Surrogate-model predictions

We ran surrogate HSE06 on a Cr atom at an interstitial site beside a Cl_i interstitial in β-Ga2O3 and found that its pair binding energy for a Fermi level at mid-gap is -0.24 eV.
When phosphorus in place of one boron atom next to tin substituting for boron in bulk hexagonal BN is calculated with surrogate HSE06, the binding energy (positive if they attract) (between neutral defects) is 1.33 eV.
We ran ML-predicted HSE06 on Ta on Zr's site next to interstitial Na in monoclinic ZrO2 (space group P21/c) and found that its neutral binding energy is 0.33 eV.
When S at a site normally held by O and C on the Hf sublattice on neighbouring sites in HfZrO4 (space group Pc) (an ordered alloy) is calculated with ML-predicted HSE06, the binding energy in the neutral charge state is 2.48 eV.